Estimated by a model fitted to DFT

Within ML-estimated r²SCAN+rVV10, α-Th(111)/tetragonal WSi2(001) is found to have a work per unit area to separate the interface into two free surfaces of 3.55 J m-2.